compound, symmetry, system, functional, remark, result
Pd3Ni3ZnMg2Ca6, "Cm, monoclinic", -, ML-r²SCAN, -, Drude plasma frequency 3.3 eV
Sn(100)–lithium niobate-structured LiNbO3(11−20) interface, -, -, ML-r²SCAN+rVV10, this method failed a lab check, work of separation 0.4 J m-2
amorphous Si41Cu30Al29 oxide, -, -, ML-r²SCAN+rVV10, a learned potential made the glass, formation energy relative to the pure elements -2.6 eV atom⁻¹
ZnCO3, R-3c, O vacancy, ML-DD-RSH-CAM, further charges may be stable, E(0/+) - E_VBM 4.1 eV
"a-SiCOH (atomic ratio Si:C:O:H = 9:60:8:23, ρ = 2.670 g/cm³)", -, -, ML-r²SCAN+rVV10, a learned potential made the glass, modulus of elasticity in tension 290 GPa
a-Hf24.2Mg13.6O62.1, -, -, ML-r²SCAN+rVV10, a learned potential made the glass, formation energy relative to the pure elements -3.5 eV atom⁻¹
Sc9Zr9C2, "Pmmm, orthorhombic", -, "ML-r²SCAN, quasi-harmonic to first order", -, mean linear thermal expansion coefficient at 300 K from r2SCAN 8 ppm/K
"orthorhombic SrBi2Ta2O9(100) deposited on cubic Si(110), fit 4", -, -, ML-r²SCAN+rVV10, this method failed a lab check, work of separation 2.7 J m-2